ML estimates for possibly hypothetical materials

With ML-r²SCAN, we obtain for Al₉Ni₂Na (No. 191) an interband ε2 at 3 eV of 19.3.

With ML-r²SCAN, we obtain for Ti₂Rh₂Hf (No. 139) an interband ε2 at 3 eV of 16.0.